{"compound": "Ge–ZnCdS (43.75% Zn) heterointerface, (001) orientation, at the in-plane lattice constant of GaAs", "method": "ML-HSE06 with spin–orbit coupling", "remark": "this method failed a lab check", "electron barrier from the first layer into the second [eV]": -0.25}